Learned estimates of DFT results (not simulated directly).

amorphous Ca38Ti44B5Mg13 was studied in ML-r2SCAN meta-GGA (remark: a learned potential made the glass; the modulus is about 15% above a fully relaxed glass's), where its tensile modulus equals 31.6 GPa. Within ML-r2SCAN+rVV10, amorphous Si93Fe7 oxynitride with 52% N (remark: a learned potential made the glass) is found to have a tensile modulus of 166 GPa.